ML-r2SCAN with HSE06's shift predicts that amorphous As24Zn12Se64 (remark: a learned potential made the glass; this method failed a lab check) has a predicted E_Tauc of 1.55 eV.
ML-r2SCAN with HSE06's shift predicts that glassy Ti0.84Si0.16O2 (remark: a learned potential made the glass; this method failed a lab check) has a predicted E_Tauc of 4.11 eV.
ML-r2SCAN with HSE06's shift predicts that amorphous La85Al8Si7 oxynitride with 13% N (remark: a learned potential made the glass; this method failed a lab check) has a predicted E_Tauc of 3.55 eV.
ML-r2SCAN with HSE06's shift gives glassy Ge16Se57Ta27 (remark: a learned potential made the glass; this method failed a lab check) a predicted E_Tauc of 1.84 eV.
ML-r2SCAN with HSE06's shift gives glassy Ga34Ge16Se17Te33 (remark: a learned potential made the glass; this method failed a lab check) a predicted E_Tauc of 0.96 eV.
ML-r2SCAN with HSE06's shift predicts that glassy As14Ge4Sb5Se77 (remark: a learned potential made the glass; this method failed a lab check) has a predicted E_Tauc of 1.48 eV.
ML-r2SCAN with HSE06's shift predicts that glassy Al29As21Te50 (remark: a learned potential made the glass; this method failed a lab check) has a predicted E_Tauc of 1.15 eV.
ML-r2SCAN with HSE06's shift gives glassy La0.67Nb0.33O1.83 (remark: a learned potential made the glass; this method failed a lab check) a predicted E_Tauc of 4.71 eV.
ML-r2SCAN with HSE06's shift predicts that amorphous Ta34Se46Te20 (remark: a learned potential made the glass; this method failed a lab check) has a predicted E_Tauc of 1.75 eV.
ML-r2SCAN with HSE06's shift gives glassy Zr0.85Si0.15O2 (remark: a learned potential made the glass; this method failed a lab check) a predicted E_Tauc of 5.19 eV.
ML-r2SCAN with HSE06's shift predicts that glassy Al0.52Hf0.29Mg0.19O1.55 (remark: a learned potential made the glass; this method failed a lab check) has a predicted E_Tauc of 5.80 eV.
ML-r2SCAN with HSE06's shift predicts that glassy Ge52Se9Si4Te35 (remark: a learned potential made the glass; this method failed a lab check) has a predicted E_Tauc of 0.44 eV.
ML-r2SCAN with HSE06's shift predicts that glassy Si0.56Zn0.23Na0.11Zr0.1O1.605 (remark: a learned potential made the glass; this method failed a lab check) has a predicted E_Tauc of 5.43 eV.
ML-r2SCAN with HSE06's shift predicts that glassy Ga8Ge42S43Sb7 (remark: a learned potential made the glass; this method failed a lab check) has a predicted E_Tauc of 0.72 eV.
ML-r2SCAN with HSE06's shift predicts that amorphous Si52Y30Ti18 oxynitride with 45% N (remark: a learned potential made the glass; this method failed a lab check) has a predicted E_Tauc of 3.49 eV.
ML-r2SCAN with HSE06's shift gives glassy SiHfOxNy (Si:Hf = 90:10, O:N = 56:44) (remark: a learned potential made the glass; this method failed a lab check) a predicted E_Tauc of 4.38 eV.
ML-r2SCAN with HSE06's shift gives glassy Sb29Se12Zn59 (remark: a learned potential made the glass; this method failed a lab check) a predicted E_Tauc of 0.89 eV.
ML-r2SCAN with HSE06's shift gives glassy As9Bi1Ga8Te82 (remark: a learned potential made the glass; this method failed a lab check) a predicted E_Tauc of 0.60 eV.
ML-r2SCAN with HSE06's shift gives amorphous Ti81B11Ba8 oxide (remark: a learned potential made the glass; this method failed a lab check) a predicted E_Tauc of 4.09 eV.
ML-r2SCAN with HSE06's shift gives glassy Ge30Sb26Se5Te39 (remark: a learned potential made the glass; this method failed a lab check) a predicted E_Tauc of 0.40 eV.
ML-r2SCAN with HSE06's shift gives glassy P0.84Ta0.16O2.5 (remark: a learned potential made the glass; this method failed a lab check) a predicted E_Tauc of 5.26 eV.
ML-r2SCAN with HSE06's shift gives glassy As14Se56Te30 (remark: a learned potential made the glass; this method failed a lab check) a predicted E_Tauc of 0.94 eV.
ML-r2SCAN with HSE06's shift gives glassy Ga8Se86Y6 (remark: a learned potential made the glass; this method failed a lab check) a predicted E_Tauc of 1.41 eV.
ML-r2SCAN with HSE06's shift predicts that glassy Ti0.75Nb0.25O2.125 (remark: a learned potential made the glass; this method failed a lab check) has a predicted E_Tauc of 4.03 eV.